Estimated by a model fitted to DFT

According to ML-r²SCAN+rVV10, a P6₃/mmc TaS₂(0001)/P3̄m1 CaMg₂As₂(0001) junction (remark: this method failed a lab check: work of separation) has an ideal work of separation (W_sep) of 0.83 J/m2.
According to ML-r²SCAN+rVV10, a Pnma Cr₃C₂(001)/Im3̄m Fe(110) junction has an ideal work of separation (W_sep) of 5.03 J/m2.
According to ML-r²SCAN+rVV10, a Fm3̄m CaF₂(111)/C2/m Gd₃BiO₃(001) junction has an ideal work of separation (W_sep) of 0.84 J/m2.
At the ML-r²SCAN+rVV10 level, a Pmmn Ag₃Sn(021)/I4₁/amd Sn(100) junction shows an ideal work of separation (W_sep) of 1.17 J/m2.